Ca16 Mo1 O48 V15 (space group No. 2) by ML-HSE => predicted band gap 1.2 eV
amorphous Ca₀.₆₃Ti₀.₃₇O₁.₃₇ by ML-r2SCAN+rVV10 (remark: a learned potential made the glass) => Young's modulus 81 GPa